Calculated results with some random noise added

| Formula | Space group | System | Functional | Remark | Result |
|---|---|---|---|---|---|
| ZrSiO4 | I41/amd | nitrogen hopping via vacancies, zircon-type, on O's site, paired with a vacancy of O, charge -1 | approximate r2SCAN | At the highest saddle the closed shell isn't the lowest electronic state | migration barrier (in all three dimensions) 4.13 eV |
| β-Ga2O3 | - | single Ga interstitial with the C_O substitutional defect as its nearest neighbour | approximate HSE06 | C_O–Ga_i(+7) may not be converged; C_O–Ga_i(+6) may not be converged | +7/+6 thermodynamic level (from VBM) 1.47 eV |
| HfO2 | Pca21 | N_O substitutional defect next to the Y_Hf substitutional defect | approximate HSE06 | N_O–Y_Hf(+4) has rearranged away from the named sites; N_O–Y_Hf(+4) may not be converged; the host may rearrange around N_O(+5); N_O(+5) may not be converged | fixed-charge binding energy for N_O(+5) + Y_Hf(-1) → N_O–Y_Hf(+4) 1.08 eV |
| monoclinic ZrO2 | - | nearest-neighbor pair of Y on the Zr site and Mg replacing a Zr atom | approximate HSE06 | - | binding energy (positive if they attract) (between neutral defects) 0.75 eV |
| rutile SnO2 | - | nearest-neighbor pair of the tin vacancy and a V_O vacancy | approximate HSE06 | the host may rearrange around v_O–v_Sn(+1); v_O–v_Sn can rearrange into a lower defect; the host may rearrange around v_Sn(-1); v_Sn can rearrange into a lower defect | charge-conserving binding energy for v_O(+2) + v_Sn(-1) → v_O–v_Sn(+1) 2.29 eV |
| zinc-blende BAs | - | -2 state of C on interstitial sites | approximate r2SCAN | - | long-range migration barrier (at least along [0 0 1]) 1.81 eV |
| HfZrO4 | Pc | Al_Zr-C_O pair, an ordered alloy | approximate HSE06 | the host may rearrange around Al_Zr–C_O(+5); Al_Zr–C_O(+5) may not be converged | ε(+5/+3) referenced to the valence band edge 2.69 eV |
| InP | F-43m | interstitial Ga diffusion, zinc-blende, charge +1 | approximate HSE06 | - | hopping barrier for long-range diffusion (in all three dimensions) 1.47 eV |
| hexagonal La2O3 | - | single Hf atom replacing La next to one Si atom in place of a host La atom | approximate HSE06 | the host may rearrange around Hf_La–Si_La(+4); the host may rearrange around Hf_La–Si_La(+5) | +5/+4 level relative to the VBM 0.42 eV |
| GaAs | F-43m | interstitial O atoms [0], zinc-blende | approximate r2SCAN | - | migration enthalpy (in all three dimensions) 1.73 eV |
| α-quartz SiO2 | - | As occupying one Si site next to interstitial H | approximate HSE06 | - | (0/-2) level measured from the valence band maximum 7.26 eV |
| periclase (MgO) | - | N substituting for O with the B_Mg substitutional defect as its nearest neighbour | approximate HSE06 | - | fixed-charge binding energy for B_Mg(-1) + N_O(-1) → B_Mg–N_O(-2) 1.72 eV |